Within ML-RPBE, triclinic MoSeTe3W(001) in P-1 is found to have an adsorption energy of OH by RPBE of 1.19 eV. Within ML-RPBE, tetragonal AuNb2Rh(001) in P4/mmm is found to have an adsorption energy of H by RPBE of -0.45 eV. The (102) surface of Nd2CoFeAu2 in P-4m2 was studied in ML-RPBE, where its adsorption energy of H by RPBE equals -0.55 eV. Within ML-RPBE, the (001) surface of Sc4MoGe5Sb5 in P4/n is found to have an adsorption energy of CH3 by RPBE of 0.79 eV.